Within ML-DFT (r2SCAN), amorphous Si65B28Ba7 oxynitride with 58% N (remark: a learned potential made the glass) is found to have a zero-frequency dielectric constant of 6.8.
a-Mg$_{0.54}$Al$_{0.34}$Ta$_{0.12}$O$_{1.35}$ was studied in ML-hybrid DFT (HSE06) (remark: a learned potential made the glass), where its predicted electronic gap counting tail states equals 5.0 eV.